Surrogate-model predictions

Q: What does estimated HSE06 give for the Ag-on-Si substitution adjacent to the K_i defect in α-quartz SiO2?
A: The binding energy in the neutral charge state is 7.9 eV.

Task: estimate the ML-estimated HSE06 result for Cl on C's site next to Pd on C's site in 4H-SiC (remark: shallow levels aren't counted).
Answer: +1/0 level, VBM-referenced 2.5 eV

Q: What does surrogate HSE06 give for a Hf_Sn substitution beside Ca on the Sn site in tetragonal rutile SnO2?
A: The binding energy for Ca_Sn(-1) + Hf_Sn(0) → Ca_Sn–Hf_Sn(-1) is 0.48 eV.

Q: What does ML-predicted HSE06 give for Hf on Ge's site next to Se on O's site in rutile GeO2 (P42/mnm) (remark: shallow levels aren't counted)?
A: The transition level for +2/+1 relative to the VBM is 0.89 eV.

Q: What does surrogate HSE06 give for a vacant Ga site paired with the Lu_Ga substitutional defect at nearest-neighbour distance in cubic GaAs (remark: shallow levels aren't counted)?
A: The location of ε(-2/-3) above the valence band edge is 0.73 eV.

Q: What does ML-predicted HSE06 give for an extra, interstitial H atom beside Mo replacing a Ce atom in fluorite CeO2 (remark: shallow levels aren't counted)?
A: The location of ε(0/-1) above the valence band edge is 3.18 eV.

Q: What does ML-HSE06 give for the 1NN complex of the Fe interstitial with Ti at a site normally held by In in bixbyite In2O3?
A: The binding energy (positive if they attract) (Ti_In(+1) + Fe_i(0) → Ti_In–Fe_i(+1)) is 0.15 eV.

Task: estimate the estimated HSE06 result for I on O's site next to Si on Y's site in cubic Y2O3.
Answer: binding energy of the -3 complex 1.53 eV

Task: estimate the estimated HSE06 result for interstitial Mn with charge +2 in zinc-blende ZnSe.
Answer: diffusion barrier 0.62 eV

Task: estimate the surrogate HSE06 result for Ca on La's site next to Zr on La's site in rhombohedral LaAlO3.
Answer: fixed-charge binding energy (q = +2) 0.16 eV

Q: What does ML-predicted HSE06 give for Ba replacing a Ga atom paired with a F interstitial in wurtzite GaN?
A: The binding energy (positive if they attract) (Fermi level at the conduction band's bottom) is 0.39 eV.

Q: What does surrogate HSE06 give for the nearest-neighbour configuration of Sn at a site normally held by Ge and a single Be interstitial in germanium?
A: The complex binding energy for total charge +2 is 0.04 eV.